orthorhombic Sm₂SnS₅ [No. 55]
functional: ML-r2SCAN
B0: 83 GPa

amorphous Ti17Ga13Te70
functional: ML-r2SCAN
remark: a learned potential made the glass
εs: 24

triclinic Na₄Cu₂IrPbO₈ [No. 2]
functional: ML-r2SCAN+U
remark: without LO-TO splitting
highest-frequency Γ mode without LO–TO splitting: 612 cm^-1

Na2Mn2Au2O3F9 [P21/c]
functional: ML-r2SCAN+U
remark: without LO-TO splitting
highest-frequency Γ mode without LO–TO splitting: 822 cm^-1

Ca(OH)Br [Pnma]
functional: ML-r2SCAN
ε∞: 3.0

monoclinic K₄Mg₃Al₆Te₁₄(111) surface [No. 9]
functional: an ML model of the study of adsorption in HSE06+D4 (starting from r2SCAN+rVV10's structures)
adsorption energy E_ads of CO calculated using HSE06 with the D4 dispersion correction: -0.5 eV

PtV on an a-HfO₂ substrate
functional: ML-r2SCAN
remark: a learned potential made the glass
W_sep (unrelaxed): 2.9 J/m²

orthorhombic Sc₇Al₃ [No. 71]
functional: ML-r2SCAN
electron-phonon resistivity at 300 K: 96 μΩ·cm

tetragonal La₄YTi₂AuC₁₁ [No. 119]
functional: ML-r2SCAN
estimated band gap: 0.0 eV

MgAu2SnS4 [C2221], (011) surface, from the bulk band edges
functional: ML-r2SCAN
E_vac − E_VBM: 6.2 eV

Y3Mg3AuAgNi [P-6]
functional: ML-r2SCAN
modulus of rigidity (G): 22 GPa

tetragonal K₄Pr₂Se₂S₅ [No. 121]
functional: ML-r2SCANh
ε∞: 4.5

hexagonal Zr₂Ru₃Ge(10-14) surface [No. 194]
functional: an ML model of the study of adsorption in HSE06 (starting from r2SCAN+rVV10's structures)
HSE06 adsorption energy of O: -1.6 eV

cubic HfBi₂PbO₆ [No. 221]
functional: ML-HSE06
estimated band gap: 2.4 eV

junction between Ba₀.₅Sr₀.₅Zr₀.₂₅Hf₀.₇₅O₃ and lanthanum gallate on Sr₀.₅Pb₀.₅SnO₃(001)
functional: an ML model of a dielectric-dependent hybrid + spin-orbit coupling
remark: this method failed a lab check
valence-band offset (Ba₀.₅Sr₀.₅Zr₀.₂₅Hf₀.₇₅O₃ minus LaGaO₃): -0.5 eV

YIr2 on CdTe(110)
functional: ML-r2SCAN
areal energy density of the interface: 0.5 J/m²

amorphous Si54N46 at 2.558 g/cm³
functional: ML-r2SCAN
remark: a learned potential made the glass
εs: 10

trigonal CsRbSn₂Sb₂ [No. 156]
functional: ML-r2SCAN+rVV10
me*: 0.22 m_0

orthorhombic Pd₃Sb₂(100) surface [No. 63]
functional: ML-r2SCAN+rVV10
surface energy σ: 1.0 J/m²

amorphous Al–P–O (22 at.% Al, 12.9 at.% P and 65.2 at.% O)
functional: ML-r2SCAN+rVV10
remark: a learned potential made the glass
modulus of elasticity in tension: 92 GPa

Zr(0001) on ZnF2(110) (rutile structure)
functional: ML-r2SCAN+rVV10 with HSE06 band edges
Schottky barrier height for electrons: 1.1 eV

monoclinic Ca₂BN₂I [No. 11]
functional: ML-r2SCAN
remark: without LO-TO splitting
highest-frequency Γ mode without LO–TO splitting: 1746 cm^-1

junction between SrₓCa₁₋ₓTiO₃ (x = 0.5) and strontium titanate on PrScO₃(001)
functional: an ML model of a dielectric-dependent hybrid + spin-orbit coupling
remark: this method failed a lab check
conduction-band offset (SrTiO₃ minus Sr₀.₅Ca₀.₅TiO₃): -0.1 eV

Os2SbP7 [C2]
functional: ML-r2SCAN+rVV10
me*: 0.5 m_0